Properties predicted by machine learning for known or invented materials (not simulated directly):

CuPdDy₂ (P2₁/m) was studied in ML-r2SCAN, where its bulk modulus K equals 83 GPa.
Ag₂ScSbS₄ (P2/m) was studied in ML-r2SCAN, where its bulk modulus K equals 72 GPa.
Rh₅Mn₂HfCa₈Li (Cmmm) was studied in ML-r2SCAN, where its bulk modulus K equals 44.8 GPa.
Within ML-r2SCAN+rVV10, LaAgCs₂Cl₆ (Fm3̄m) is found to have a bulk modulus K of 28.8 GPa.